Machine-learning estimates, not calculations

compound & method & interface separation energy [J/m^2] \\
\hline
BaMoO3(111) on NbRh3(111) & ML-predicted r2SCAN+rVV10 & 4.35 \\